# Estimates from a network trained on simulations for materials that may not exist (not simulated directly)

[ML-r2SCAN+rVV10] MoP4Sn4 (P-1, no. 2): energy of formation = -0.1 eV/atom
[ML-r2SCAN+rVV10] BaHgSe (P4/nmm): energy of formation = -1.4 eV/atom
[ML-r2SCAN+rVV10] LaO4Sr (Amm2, no. 38): energy of formation = -2.6 eV/atom
[ML-r²SCAN] Mn3Se8Ti3 (R-3m, no. 166): energy of formation = -1.1 eV/atom
[ML-r2SCAN+rVV10] GaGeH21N2Os12 (P-1, no. 2): energy of formation = 0.1 eV/atom
[ML-r²SCAN] InNe63 (Fm-3m, no. 225): energy of formation = 0.1 eV/atom
[ML-r2SCAN+U] MnIn2I8 (Iba2): energy of formation = -0.7 eV/atom
[ML-r²SCAN] Yb2Co3O7 (P63/mmc): energy of formation = -2.1 eV/atom